These calculated values have been blurred a little, so none is exact

## Hf0.5Zr0.5O2 in hafnia's polar orthorhombic form, with Hf and Zr in alternate (001) planes, N at a site normally held by O and the Al-on-Zr substitution on neighbouring sites
approximate HSE06 results
E_B (neutral): 2.22 eV

## SrTiO3 (I4/mcm), vacancy-mediated Cl_O (V_O partner) carrying total charge +3, tetragonal
approximate r2SCAN results
remark: The guest and the vacancy have formal charges of one sign, so they may repel, and be kept together only by the definition
hopping barrier for long-range diffusion (in all three dimensions): 0.56 eV

## α-quartz SiO2, Ga at a site normally held by Si and Ga occupying one Si site on neighbouring sites
approximate HSE06 results
binding energy, neutral complex from neutral partners: 0.48 eV

## alpha-Al2O3 (R-3c), one N atom in place of a host O atom next to Ca occupying one Al site
approximate HSE06 results
energy lowering upon pairing, Ca_Al(-1) + N_O(-1) → Ca_Al–N_O(-2): -1.2 eV

## bixbyite Sc2O3, complex of Si on the Sc site and a Si_Sc substitution
approximate HSE06 results
remark: the host may rearrange around Si_Sc–Si_Sc(+4)
energy of the +4/+3 transition below the conduction band bottom: 5.19 eV

## HfO2, H in interstitial configuration in the +1 charge state, polar orthorhombic
approximate HSE06 results
rate-limiting migration barrier (along [0 0 1]): 1.09 eV

## diamond, single Mg atom replacing C as a nearest neighbour of Sn substituting for C
approximate HSE06 results
defect-pair binding energy for Mg_C(-1) + Sn_C(0) → Mg_C–Sn_C(-1): 2.57 eV

## 3C-SiC (F-43m), B_C-B_Si complex
approximate HSE06 results
binding energy (positive if they attract) (B_C(0) + B_Si(0) → B_C–B_Si(0)): 1.9 eV

## wurtzite GaN (P63mc), nearest-neighbour configuration of the Al_Ga substitutional defect and Mn occupying one Ga site
approximate HSE06 results
pair binding energy (Al_Ga(0) + Mn_Ga(-1) → Al_Ga–Mn_Ga(-1)): 0.09 eV

## w-AlN, Mg on Al's site next to S on N's site
approximate HSE06 results
neutral complex dissociation energy: 5.39 eV

## diamond cubic Si (Fd-3m), interstitial F atom adjacent to Te occupying one Si site
approximate HSE06 results
binding energy when E_F lies at the valence band's top: 0.27 eV

## α-quartz GeO2 (P3121), Ge vacancy
approximate HSE06 results
remark: v_Ge(-4) may not be converged; v_Ge can rearrange into a lower defect
-2/-4 ionization level above the VBM: 4.41 eV

## hexagonal La2O3, nearest-neighbour pair of a single La vacancy and a vacancy on the O sublattice
approximate HSE06 results
remark: the host may rearrange around v_La–v_O(+1); the host may rearrange around v_La(-1)
binding energy of the complex formed via v_La(-1) + v_O(+2) → v_La–v_O(+1): 0.79 eV

## bixbyite In2O3, C replacing an O atom next to a H interstitial
approximate HSE06 results
neutral complex dissociation energy: 0.72 eV

## bixbyite Y2O3, 1NN complex of Zr at a site normally held by Y with Zr on the Y sublattice
approximate HSE06 results
defect-pair binding energy for Zr_Y(0) + Zr_Y(0) → Zr_Y–Zr_Y(0): 0.31 eV

## cubic BN, C on N's site next to C on N's site
approximate HSE06 results
binding energy (positive if they attract) (C_N(0) + C_N(0) → C_N–C_N(0)): 1.19 eV

## β-Ga2O3, one N atom in place of a host O atom and Cl occupying one O site on neighbouring sites
approximate HSE06 results
fixed-charge binding energy (q = +1): -0.07 eV

## Ge (Fd-3m), C_Ge with a neighbouring V_Ge in charge state 0, diamond-cubic
approximate r2SCAN results
remark: The final single points moved r2SCAN's barrier by -0.16 eV, so it depends on the k-points, or on which electronic state a run finds; At the lowest form or the saddle a carrier is only weakly bound, and spreads over much of the supercell
activation energy for migration (in all three dimensions): 2.42 eV

## alpha-CaF2, complex of substitutional O on the F sublattice and a F vacancy
approximate HSE06 results
pair binding energy (O_F(-1) + v_F(0) → O_F–v_F(-1)): -0.24 eV

## zinc-blende InP, Si in place of one In atom next to the P vacancy
approximate HSE06 results
complex binding energy, Si_In(+1) + v_P(0) → Si_In–v_P(+1): 0.16 eV

## zinc-blende GaAs, Ga on As's site next to In on Ga's site
approximate HSE06 results
E(+1/0) − E_VBM: 0.05 eV

## wurtzite ZnO, N on the O site beside an Al atom occupying a Zn site
approximate HSE06 results
binding energy (positive if they attract) (Al_Zn(+1) + N_O(-1) → Al_Zn–N_O(0)): 0.78 eV

## InGaZnO4 (P2/m), aluminum at a zinc site paired with an extra, interstitial oxygen atom, an ordered alloy
approximate HSE06 results
energy released by the reaction Al_Zn(+1) + O_i(-2) → Al_Zn–O_i(-1): 1.38 eV

## AlAs, mobile interstitial Mo in the 0 charge state, zinc-blende
approximate HSE06 results
remark: At the highest saddle the closed shell isn't the lowest electronic state; If the spin changes on the way, to 4 unpaired electrons, the barrier in r2SCAN could be as low as 2.25 eV; If the spin changes on the way, to 4 unpaired electrons, the barrier in HSE06 could be as low as 2.22 eV; If the spin changes on the way, to 2 unpaired electrons, the barrier in r2SCAN in the smaller cell could be as low as 2.72 eV
migration barrier (in all three dimensions): 3.45 eV